Surrogate-model predictions for possibly hypothetical materials

When the PbSn0.5Ti0.5O3–KTaO3 heterointerface, pseudomorphic on Ba0.5Pb0.5TiO3(001) is calculated with an ML model of a dielectric-dependent hybrid + spin-orbit coupling (remark: this method failed a lab check), the hole barrier from the first layer into the second is 0.89 eV.